Within ML-r²SCAN+rVV10, with HSE06's ε∞, Ca4MnO5 (No. 82) is found to have a static dielectric constant of 10.

Within ML-HSE06 + SOC, the In0.5Al0.375Ga0.125As/In0.25Al0.75As0.6875Sb0.3125 heterojunction on InP(001) (remark: this method failed a lab check) is found to have an E_v(In0.5Al0.375Ga0.125As) - E_v(In0.25Al0.75As0.6875Sb0.3125) of -0.2 eV.